Ru(0001) on top of X1 oxyorthosilicate-type La<sub>2</sub>SiO<sub>5</sub>(100) | ML-r²SCAN+rVV10 with HSE06 band edges | electron barrier 2.8 eV
cubic GaAg<sub>3</sub>Mg<sub>4</sub> (No. 229), (310)-oriented surface | ML-RPBE | adsorption energy of H by RPBE 0.0 eV
monoclinic Zr<sub>3</sub>Y<sub>2</sub>Ba<sub>3</sub>O<sub>12</sub> (No. 12) | ML-PBE0 (remark: without LO-TO splitting) | highest zone-center phonon frequency 758 cm⁻¹
amorphous Hf60Si23P17 oxide | ML-r²SCAN+rVV10 (remark: a learned potential made the glass) | density 6.2 g/cm³
rhombohedral iridium(III) fluoride (No. 167), Mn<sub>Ir</sub> defect | ML-r²SCAN with HSE06 band edges (remark: further charges may be stable) | transition level above valence band (0/-1) 1.8 eV
monoclinic MoNbZrN<sub>5</sub> (No. 14) | ML-r²SCAN | estimated band gap 1.3 eV
glassy Ge<sub>25</sub>Sb<sub>15</sub>Se<sub>23</sub>S<sub>37</sub> (at.%) | ML-r²SCAN+rVV10 (remark: a learned potential made the glass) | formation energy -0.2 eV/atom
hexagonal SnTi<sub>3</sub>C<sub>2</sub> (No. 194), (0001)-oriented surface | ML-r²SCAN | surface energy 1.9 J/m²
monoclinic KGe<sub>2</sub>Br<sub>5</sub> (No. 5) | ML-r²SCAN | electronic permittivity by r2SCAN 4.7
VN(100)/1L GeS | ML-r²SCAN+rVV10 with HSE06 band edges (remark: this method failed a lab check) | electron barrier 0.5 eV
trigonal RhPtSbO<sub>6</sub> (No. 163) | ML-r²SCAN | mean electron effective mass 1.5 electron masses
orthorhombic Sr<sub>2</sub>PN<sub>3</sub> (No. 64), (010)-oriented surface, from the bulk band edges | ML-r²SCAN | ionization potential 2.0 eV
NbV2N (Cmcm) | ML-r²SCAN | resistivity at 300 K 19 μΩ cm
Immm V3B4(110) on P-3m1 HfS2(0001) | ML-r²SCAN+rVV10 with HSE06 band edges (remark: this method failed a lab check) | electron barrier 0.2 eV
NiAl(110)/1L arsenene | ML-r²SCAN+rVV10 with HSE06 band edges (remark: this method failed a lab check) | electron barrier 0.7 eV
glassy (ZrO<sub>2</sub>)<sub>0.675</sub>(La<sub>2</sub>O<sub>3</sub>)<sub>0.205</sub>(Ga<sub>2</sub>O<sub>3</sub>)<sub>0.119</sub> | ML-r²SCAN+rVV10 (remark: a learned potential made the glass) | density 5.7 g/cm³
monoclinic YBi<sub>5</sub>Te<sub>6</sub> (No. 12) | ML-HSE | estimated band gap 0.0 eV
orthorhombic Mg<sub>2</sub>SiS<sub>4</sub> (No. 62) | ML-r²SCAN | mean lattice thermal conductivity with one isotope of each element at 300 K by the Boltzmann equation in r2SCAN 5 W/(m K)
Cs2WO2F4 (P-1) | ML-r²SCAN | shear modulus 9 GPa
trigonal Li<sub>6</sub>Y<sub>2</sub>Si<sub>4</sub>Os<sub>3</sub>Rh<sub>4</sub> (No. 164) | ML-r²SCAN | shear modulus 64 GPa
BaGe<sub>6</sub>/4H-SiC(0001) Schottky contact | ML-r²SCAN with HSE06 band edges (remark: this method failed a lab check) | electron barrier 0.9 eV
trigonal Pb<sub>2</sub>KRbAs<sub>2</sub> (No. 156) | ML-r²SCAN+rVV10 | formation energy -0.4 eV per atom
orthorhombic Cd<sub>5</sub>LiAs<sub>3</sub>Te (No. 73), temperature: 300 | ML-r²SCAN+rVV10 | mean lattice thermal conductivity with one isotope of each element at 300 K by the Boltzmann equation in r2SCAN 0.6 W/(m K)
Pnma BaH<sub>2</sub>(001)/R3m GeTe(11-20) | ML-r²SCAN+rVV10 with HSE06 band edges | valence offset (film less substrate) -1.7 eV
Fm-3m ThO2(111) on Cmc21 Ag2GeS3(110) | ML-r²SCAN+rVV10 with HSE06 band edges | valence offset (film less substrate) -1.9 eV
triclinic C<sub>32</sub>H<sub>26</sub>N<sub>2</sub> (No. 2) | ML-r²SCAN | formation energy 0.0 eV per atom
orthorhombic Zr<sub>4</sub>Ge<sub>4</sub>Se<sub>9</sub>S<sub>3</sub>O<sub>4</sub> (No. 36), for T = 300 K | ML-r²SCAN+rVV10 | isotopically pure lattice thermal conductivity 6 W/(m K)
tetragonal BiBe<sub>2</sub>Ni<sub>5</sub> (No. 129) | ML-r²SCAN | formation energy -0.2 eV per atom
monoclinic ZnHIO<sub>4</sub> (No. 7) | ML-r²SCAN+rVV10 and HSE06 | static dielectric constant 8
Cs5Rb2Li3Zr3S17 (P1), (100) surface | an ML model of the study of adsorption in HSE06+D4 (starting from r²SCAN's structures) | adsorption energy of CO by HSE06+D4 -0.4 eV
cubic Mn<sub>2</sub>CuSe<sub>2</sub>S<sub>2</sub> (No. 216) | ML-r²SCAN+rVV10 | shear modulus 28 GPa
orthorhombic CoCsS<sub>2</sub> (No. 71) | ML-r²SCAN+rVV10 | formation energy -0.8 eV per atom